About these data: all values are estimated by a machine-learned model of the named method and are neither calculated nor measured. Some random noise has been added.

In ML-r2SCAN, the segregation energy (negative when the best interface site is more stable than a site inside the semiconductor) associated with an extra Zn atom between lattice sites at the interface that Si(110) forms with Cu3Se2 (remark: an idealized interface) is -2.9 eV.
In the ML-r2SCAN description of As on a host lattice site at the Si(110) face beneath a layer of Ti3Ir (remark: an idealized interface), the solute segregation energy (energy with the dopant at its preferred interface site less that with it in the semiconductor) is -0.9 eV.
Question: For a single Sc interstitial at the boundary between Si(001) and a film of YGe (remark: an idealized interface), what is the interface segregation energy in ML-r2SCAN? Answer: about -1.7 eV.
Checked the ML-r2SCAN bulk-to-interface segregation energy for Mg at a site normally held by Si at the interface of SiGe(001) with an overlayer of CaSi (remark: an idealized interface) and got about -1.4 eV.
As for a single Mg atom replacing Si at the interface between K and SiGe(110) (remark: an idealized interface), the interfacial segregation energy with ML-r2SCAN comes out at -1.49 eV.
The predicted segregation energy (dopant energy at the best interface site minus that inside the semiconductor) for an interface between Mo3Ga and Si(110) containing one Cl atom in an interstitial position (remark: an idealized interface), using ML-r2SCAN, is -3.6 eV.
The ML-r2SCAN segregation energy (dopant energy at the best interface site minus that inside the semiconductor) for interstitial Ag at an interface site in the WSi2/Ge(001) stack (remark: an idealized interface) is -1.7 eV.
With ML-r2SCAN, the best-site segregation energy (interface minus semiconductor interior) for Cr on Si(001) with one C atom in place of a host Si atom at the interface (remark: an idealized interface) is about -0.6 eV.
Question: For a substitutional S atom at the buried interface of NiGa (CsCl type)-covered Ge(001) (remark: an idealized interface), what is the segregation energy (energy change on moving the dopant from inside the semiconductor to its most stable interface site) in ML-r2SCAN? Answer: -2.0 eV.
The short answer is that the ML-r2SCAN interface segregation energy for a single Sc interstitial at the interface of Si(110) with an overlayer of Pd (remark: an idealized interface) is about -2.6 eV.
Note on the Sb_Ge substitutional defect at the interface of Ge(110) with an overlayer of Ni2Ge (remark: an idealized interface): interfacial segregation energy (energy at the preferred interface site, taking the semiconductor interior as zero) with ML-r2SCAN is -1.0 eV.
Using ML-r2SCAN, we find that the interfacial dopant segregation energy for the Al-on-Si substitution at the interface that Si(110) forms with La (remark: an idealized interface) is about -1.19 eV.
For vanadium at an interstitial site at the interface between Yb and Si(111) (remark: an idealized interface), ML-r2SCAN gives the dopant segregation energy as -1.23 eV.
Next is Nb on Si(110) with one Zn atom in an interstitial position at the interface (remark: an idealized interface), where ML-r2SCAN puts the segregation energy (best interface site versus semiconductor bulk, negative values favour pile-up) at -1.7 eV.
The table lists the ML-r2SCAN dopant segregation energy (positive if the dopant prefers the semiconductor interior to every interface site) for substitutional Te on the Si site at the interface between TaN and Si(111) (remark: an idealized interface) as about -0.7 eV.
Entry for a substitutional Ga atom sitting between the amorphous HfO2 film and the Si(001) surface (remark: an idealized interface; a learned potential made the glass): ML-r2SCAN best-site segregation energy = 0.12 eV.
The entry for the TaGe2 (CrSi2 type)/Si(110) interface with the Cr interstitial (remark: an idealized interface) records the ML-r2SCAN interface segregation energy (referenced to the dopant inside the semiconductor, negative if the best interface site attracts it) as about -1.2 eV.
